Surrogate-model predictions

With ML-estimated r2SCAN+rVV10, we obtain for Ba₂ZnAs₂(110) on a CaCN₂(112̄0) substrate an interface separation energy of 0.8 J m⁻².
Calculations on Fm-3m Rb2PtCl6(111) on R-3m Ba3Nb2O8(0001) with ML-estimated r2SCAN+rVV10 yield an interface separation energy of 0.36 J m⁻².
Calculations on Ca(111) on KBr(001) (rock salt structure) with ML-estimated r2SCAN+rVV10 (remark: this method failed a lab check: a work of adhesion's change between two substrates) yield a work of interfacial separation per unit area of 0.22 J m⁻².
Calculations on CoSn₂(101) on a La₂O₂Se(011̄1) substrate with ML-estimated r2SCAN+rVV10 (remark: this method failed a lab check: work of separation) yield an interface separation energy of 0.58 J m⁻².